Machine-learning estimates, not calculations

[surrogate HSE06] hafnium dioxide [Pca2_1], N–Cu complex (N_O–Cu_i) (remark: shallow levels aren't counted): (2+/3+) CTL above the VBM = 1.35 eV